Estimates for ideal, clean interfaces

Calculations on Re(0001) on ZrO2(100) (polar orthorhombic hafnia structure) with ML-estimated r²SCAN+rVV10 (remark: this method failed a lab check: a work of adhesion's change between two substrates) yield an ideal work of separation (W_sep) of 1.82 J m⁻².
With ML-estimated r²SCAN+rVV10, we obtain for a film of tetragonal tin(110) on CrB-type nickel monoboride (111) a separation work of 1.78 J m⁻².
With ML-estimated r²SCAN+rVV10, we obtain for a film of C15 HfMo2(100) on orthorhombic silicon disulfide (010) (remark: this method failed a lab check: work of separation) a separation work of 2.86 J m⁻².
With ML-estimated r²SCAN+rVV10, we obtain for a film of tetragonal ditantalum boride (211) on tetragonal VNi3(001) a separation work of 5.39 J m⁻².
With ML-estimated r²SCAN+rVV10, we obtain for the platinum(111)/Sr-terminated strontium zirconate (010) (orthorhombic perovskite type) interface (remark: this method failed a lab check: a work of adhesion's change between two substrates) an ideal work of separation (W_sep) of 1.22 J m⁻².
With ML-estimated r²SCAN+rVV10, we obtain for a film of tetragonal niobium phosphide (001) on tetragonal silver gallium selenide (103) (remark: this method failed a lab check: work of separation) a separation work of 2.63 J m⁻².
Calculations on Fm-3m Rh(111) on Fm-3m Ir2P(110) with ML-estimated r²SCAN+rVV10 yield a separation work of 4.26 J m⁻².
With ML-estimated r²SCAN+rVV10, we obtain for a film of cubic PtAl(110) on cubic potassium bromide (110) (remark: this method failed a lab check: work of separation) a separation work of 0.71 J m⁻².
Calculations on Pm-3m AuZn(110) on Fm-3m Cu(100) with ML-estimated r²SCAN+rVV10 yield a separation work of 3.04 J m⁻².
With ML-estimated r²SCAN+rVV10, we obtain for a film of hexagonal scandium monotelluride (10-11) on fcc nickel(111) a separation work of 3.06 J m⁻².
Calculations on a film of fcc platinum(111) on orthorhombic calcium chloride (100) with ML-estimated r²SCAN+rVV10 (remark: this method failed a lab check: work of separation) yield a separation work of 0.66 J m⁻².
With ML-estimated r²SCAN+rVV10, we obtain for a film of tetragonal SrGa4(103) on trigonal BaMg2As2(10-11) (remark: this method failed a lab check: work of separation) a separation work of 1.03 J m⁻².
Calculations on a film of cubic HoTl(110) on orthorhombic Pd2B(010) with ML-estimated r²SCAN+rVV10 yield a separation work of 2.92 J m⁻².
With ML-estimated r²SCAN+rVV10, we obtain for a film of C15 ZrW2(110) on cubic ScNiBi(110) (remark: this method failed a lab check: work of separation) a separation work of 3.24 J m⁻².
With ML-estimated r²SCAN+rVV10, we obtain for a film of orthorhombic scandium monosilicide (010) on hexagonal zinc sulfide (10-10) [4H polytype] (remark: this method failed a lab check: work of separation) a separation work of 1.51 J m⁻².
Calculations on a film of tetragonal Nb3Si2(110) on cubic beryllium selenide (100) with ML-estimated r²SCAN+rVV10 (remark: this method failed a lab check: work of separation) yield a separation work of 1.76 J m⁻².
With ML-estimated r²SCAN+rVV10, we obtain for a film of α-V2C(110) on tetragonal AlInAs2(100) [zincblende (110)] (remark: this method failed a lab check: work of separation) a separation work of 3.3 J m⁻².
With ML-estimated r²SCAN+rVV10, we obtain for a film of cubic yttrium dodecaboride (110) on tin selenide (100) [Pnma] (remark: this method failed a lab check: work of separation) a separation work of 1.12 J m⁻².
Calculations on a film of C15 ZrW2(111) on bcc vanadium(110) with ML-estimated r²SCAN+rVV10 yield a separation work of 5.72 J m⁻².
With ML-estimated r²SCAN+rVV10, we obtain for Fm-3m NaI(100) on P-421m BaSe3(001) a separation work of 0.2 J m⁻².
With ML-estimated r²SCAN+rVV10, we obtain for a film of cubic TaIr3(110) on cubic lead sulfide (100) (remark: this method failed a lab check: work of separation) a separation work of 2.45 J m⁻².
Calculations on the tantalum(110)/dimolybdenum carbide (110) (ζ-Fe2N type) interface with ML-estimated r²SCAN+rVV10 (remark: this method has passed no lab check, and failed one on pairs that react) yield an ideal work of separation (W_sep) of 4.7 J m⁻².
Calculations on a film of cubic cadmium telluride (100) on cubic cadmium fluoride (111) with ML-estimated r²SCAN+rVV10 yield a separation work of 0.42 J m⁻².
With ML-estimated r²SCAN+rVV10, we obtain for a film of hexagonal titanium(10-11) on cubic LuRh2(110) a separation work of 5.01 J m⁻².